Estimated by a model fitted to DFT

Crystal	Space group	System	Functional	Migration barrier [eV]
silicon carbide (SiC)	F-43m, #216	As_{i} migration, 3C, q=-1	ML-r²SCAN	1.77
Ge	Fd-3m	Sn migration by the vacancy mechanism, diamond-cubic, on Ge's site, paired with a vacancy of Ge, charge +1	ML-estimated HSE06	1.16
ordered In0.5Ga0.5As	P-4m2, #115	Hf_{i} migration, ordered zinc-blende, q=+2	ML-predicted r²SCAN	1.15
gallium nitride (GaN)	P6_3mc, #186	Ag_{i} migration, wurtzite, q=+1	surrogate HSE06	0.78